| Crystal | Space group | System | Method | Remark | Transition level above valence band (+1/0) [eV] |
|---|---|---|---|---|---|
| aluminum tungsten rhenium oxide (AlWReO8) | P3m1, no. 156 | Cl_{O} center | ML-hybrid DFT (HSE06) | further charges may be stable | 3.04 |
| indium gallium arsenide (In3GaAs4) | P-43m, no. 215 | Si_{Ga} center | ML-r²SCAN+rVV10 with HSE06 band edges | further charges may be stable | 0.58 |
| calcium tungsten oxide (Ca3WO6) | R-3, no. 148 | Dy_{Ca} center | ML-r²SCAN with HSE06 band edges | further charges may be stable; 4f levels left out | 3.87 |
| In32O47S | C2, no. 5 | S_{In} center | ML-DD-RSH-CAM | further charges may be stable | 2.63 |
| strontium gallium oxide (Sr2Ga2O5) | Pbam, no. 55 | V_{O} center | ML-DD-RSH-CAM | further charges may be stable | 3.98 |
| aluminum germanide (Al6Ge5) | R-3c, no. 167 | Sb_{Ge} center | ML-hybrid DFT (HSE06) | further charges may be stable | 0.83 |
| YP5 | P21/m | P vacancy | ML-r²SCAN with HSE06 band edges | further charges may be stable | 0.60 |
| indium gallium phosphide (In3GaP4) | P-43m, no. 215 | Si_{Ga} center | ML-r²SCAN with HSE06 band edges | further charges may be stable | 1.56 |
| Hf7Zr(CN2)16 | C2 | interstitial Zr | ML-hybrid DFT (HSE06) | further charges may be stable | 3.09 |
| titanium tantalum oxide (Ti24Ta2O53) | C2, no. 5 | Cl_{O} center | ML-r²SCAN with HSE06 band edges | further charges may be stable | 3.40 |
| aluminum nitride (AlN) | P63mc, no. 186 | V_{N} center | ML-DD-RSH-CAM | further charges may be stable | 4.97 |
| tin titanium nitride (Sn4TiN4) | P-1, no. 2 | N_{i} center | ML-hybrid DFT (HSE06) | further charges may be stable | 0.35 |